At the ML-r²SCAN level, the a-SiO2–largely disordered Al3Be interface (remark: a learned potential made the glass) shows a rigid work of separation of 1.16 J/m2.